Ac2(SO4)3 (R-3c) | ML-r2SCAN (remark: without LO-TO splitting) | highest-frequency Γ mode without LO–TO splitting: 1228 cm-1
GaAlSe3 (Cmc21) | ML-r²SCAN+rVV10 | average electron effective mass: 0.36 mₑ
YIr/a-SiO2 interface | ML-r2SCAN (remark: a learned potential made the glass) | work of separation W_sep without relaxation: 1.99 J m-2
Mn (P6_3/mmc, no. 194), single tungsten impurity atom | ML-r2SCAN | solution energy E_sol (elemental solute reference): 0.50 eV